Approximate values: calculated results with some random noise added.

The lowest energy found relative to the nearest-neighbour configuration for defects 3.26 Å apart in charge state +1 for the F(O)-Ti(Hf) complex in polar orthorhombic hafnium oxide (Pca2₁, No. 29), according to approximate r2SCAN meta-GGA, is about 0.28 eV.
For a system consisting of the Al(Ge)-F(O) complex in rutile germanium dioxide, the approximate r2SCAN meta-GGA lowest energy found relative to the nearest-neighbour configuration for defects 3.35 Å apart in charge state 0 is 0.18 eV.
Turning to the Si(In)-V(O) complex in bixbyite indium oxide, the approximate r2SCAN meta-GGA lowest energy found relative to the nearest-neighbour configuration for defects 4.98 Å apart in charge state +3 amounts to about 0.18 eV.
Approximate r2SCAN meta-GGA | Al on Hf's site next to N on O's site in HfO2 (Pca21) | lowest energy found relative to the nearest-neighbour configuration for defects 4.16 Å apart in charge state -2 | about -0.05 eV
Note that the approximate r2SCAN meta-GGA lowest energy found relative to the nearest-neighbour configuration for defects 4.5 Å apart in charge state +1 for As on N's site next to S on N's site in wurtzite GaN (P63mc) is 0.04 eV.
Within the approximate r2SCAN meta-GGA approximation, the lowest energy found relative to the nearest-neighbour configuration for defects 4.9 Å apart in charge state -1 for the N(P)-Zn(In) complex in zinc-blende indium phosphide (F-43m, No. 216) takes the value about 0.11 eV.
Next is the Te(As)-V(Ga) complex in CuAu-I ordered In₀.₅Ga₀.₅As (P-4m2, No. 115, compositionally ordered alloy), where approximate r2SCAN meta-GGA puts the lowest energy found relative to the nearest-neighbour configuration for defects 5.01 Å apart in charge state -2 at about 0.50 eV.
The lowest energy found relative to the nearest-neighbour configuration for defects 3.92 Å apart in charge state +3 for the F(O)-V(O) complex in tetragonal strontium titanate (I4/mcm, No. 140) (remark: sensitive to the host's soft mode; the perfect host can distort, which the reference lacks), according to approximate r2SCAN meta-GGA, is about 0.1 eV.
The lowest energy found relative to the nearest-neighbour configuration for defects 4.41 Å apart in charge state 0 obtained with approximate r2SCAN meta-GGA for the F(O)-N(O) complex in monoclinic gallium oxide is 0.53 eV.
Q: What is the approximate r2SCAN meta-GGA lowest energy found relative to the nearest-neighbour configuration for defects 5.15 Å apart in charge state -1 for N on O's site next to Y on La's site in hexagonal La2O3 (P-3m1)? A: about -0.14 eV.
The lowest energy found relative to the nearest-neighbour configuration for defects 4.49 Å apart in charge state +2 obtained with approximate r2SCAN meta-GGA for the Al(Y)-V(O) complex in cubic yttrium oxide (Ia-3, No. 206) is 1.24 eV.
Turning to the Al(C)-B(C) complex in cubic diamond (carbon), the approximate r2SCAN meta-GGA lowest energy found relative to the nearest-neighbour configuration for defects 2.52 Å apart in charge state -2 amounts to about -2.3 eV.
Going by approximate r2SCAN meta-GGA, the lowest energy found relative to the nearest-neighbour configuration for defects 4.56 Å apart in charge state +4 for the Si(Zn)-Sn(Zn) complex in wurtzite zinc oxide (P6₃mc, No. 186) (remark: Si_Zn–Sn_Zn(+4) may not be converged) should be -0.1 eV.
The approximate r2SCAN meta-GGA result for the lowest energy found relative to the nearest-neighbour configuration for defects 3.73 Å apart in charge state +1 of F on N's site next to Zn on Ga's site in wurtzite GaN (P63mc) is 0.8 eV.
If you need the lowest energy found relative to the nearest-neighbour configuration for defects 4.34 Å apart in charge state +2 for the Cl(O)-F(O) complex in alpha-alumina, approximate r2SCAN meta-GGA gives 0.10 eV.
